Rough figures, taken from calculations and perturbed at random

A defect pair of a substitutional phosphorus impurity at the silicon site and a vacant germanium site (P_Si–Vac_Ge) in zinc blende Si₀.₅Ge₀.₅ (space group F-43m) (an ordered alloy) was studied in approximate HSE06 (remark: P_Si–v_Ge(0) can rearrange into a lower defect; P_Si–v_Ge(-1) can rearrange into a lower defect), where its acceptor level (-/0) below Ec equals 0.37 eV.

A defect pair of a substitutional phosphorus impurity at the germanium site and a substitutional phosphorus impurity at the germanium site (P_Ge–P_Ge) in hexagonal GeO₂ was studied in approximate HSE06 (remark: the host may rearrange around P_Ge–P_Ge(0)), where its transition level (0/2+) below Ec equals 1.6 eV.

A defect pair of a substitutional nitrogen impurity at the phosphorus site and a substitutional nitrogen impurity at the phosphorus site (N_P–N_P) in GaP was studied in approximate HSE06 (remark: at or just beyond a band edge in HSE06), where its double acceptor level (2-/-) below Ec equals 0.07 eV.

Within approximate HSE06, a defect pair of a vacant strontium site and a hydrogen interstitial defect (Vac_Sr–Hᵢ) in tetragonal TiSrO₃ (space group I4/mcm) (remark: sensitive to the host's soft mode; the perfect host can distort, which the reference lacks; the host may rearrange around v_Sr–H_i(+1)) is found to have a transition level (-/+) below Ec of 3.51 eV.

A defect pair of a substitutional magnesium impurity at the aluminum site and a vacant aluminum site (Mg_Al–Vac_Al) in α-Al₂O₃ was studied in approximate HSE06 (remark: Mg_Al–v_Al(+1) can rearrange into a lower defect; the host may rearrange around Mg_Al–v_Al(+1); Mg_Al–v_Al(0) can rearrange into a lower defect; Mg_Al–v_Al can rearrange into a lower defect), where its donor level (0/+) below Ec equals 7.12 eV.

Within approximate HSE06, Sc on Hf's site next to Ti on Hf's site in monoclinic HfO2 (space group P21/c) is found to have a triple acceptor level (3-/2-) below Ec of -0.53 eV.

A defect pair of a substitutional aluminum impurity at the hafnium site and a substitutional magnesium impurity at the hafnium site (Al_Hf–Mg_Hf) in monoclinic ordered Hf₀.₅Zr₀.₅O₂ (space group Pc) (an ordered alloy) was studied in approximate HSE06 (remark: the host may rearrange around Al_Hf–Mg_Hf(0); the host may rearrange around Al_Hf–Mg_Hf(-1)), where its acceptor level (-/0) below Ec equals 4.87 eV.